Estimates for ideal, clean interfaces

Crystal; Theory; Remark; Interface separation energy [J/m2]
TaSb2(001)/Mo5Si3(100) junction; surrogate r²SCAN+rVV10; -; 3.72
ZnGa2Se4(001)/WO3(001) junction; surrogate r²SCAN+rVV10; -; 0.69
TaP(103)/Co2Si(101) junction; surrogate r²SCAN+rVV10; -; 3.8
Fm-3m ScSe(100) on P-3m1 Er2O2Se(01-11); surrogate r²SCAN+rVV10; this method failed a lab check: work of separation; 1.22
CoB(001)/Nb2C(100) junction; surrogate r²SCAN+rVV10; -; 5.49
NaYS2(0001)/Si(100) junction; surrogate r²SCAN+rVV10; -; 0.33
Fm-3m SrCl2(111) on R-3m Ba3As2O8(0001); surrogate r²SCAN+rVV10; -; 0.23
Gd2BiO2(103)/Mg(10-10) junction; surrogate r²SCAN+rVV10; -; 1.14
P63/mmc Nd(0001) on P6/mmm YCu5(10-10); surrogate r²SCAN+rVV10; -; 2.29
P-3m1 Sb2Te(0001) on P42/mnm IrO2(101); surrogate r²SCAN+rVV10; -; 1.06
Mo3B2(100)/LiZn(111) junction; surrogate r²SCAN+rVV10; -; 2.88
Fm-3m Al(111) on I4/mcm Nb5Ge3(101); surrogate r²SCAN+rVV10; -; 2.95
R-3m RbLaO2(10-14) on Fd-3m MgIn2S4(100); surrogate r²SCAN+rVV10; -; 0.79
Sm(0001)/Nb6C5(110) junction; surrogate r²SCAN+rVV10; -; 3.4
VTc(111)/PdTe(10-10) junction; surrogate r²SCAN+rVV10; -; 3.05
TaNi2(001)/Ba2Bi2O5(100) junction; surrogate r²SCAN+rVV10; this method failed a lab check: work of separation; 1.45